Learned estimates of DFT results for known or invented materials (not simulated directly):

Calculations on V(Mn) migration in Mn9Nb3Zn3Ga (C2/m) (path: the easiest) with ML-r2SCAN on a learned potential's paths yield an activation barrier for hopping of 0.83 eV. With ML-DFT-r2SCAN, we obtain for the SrTh2As3(112) surface (Immm) an OOH adsorption energy (r2SCAN) of 1.78 eV. With ML-HSE06+SOC, we obtain for a Ga0.5In0.5As/In0.375Al0.5Ga0.125As heterostructure, pseudomorphic on InP(001) (remark: this method failed a lab check) a conduction band step from the first layer to the second layer of 0.50 eV. Calculations on La2Ni3CuSi4 (P-4m2) with ML-DFT-r2SCAN yield a bulk modulus K of 128 GPa.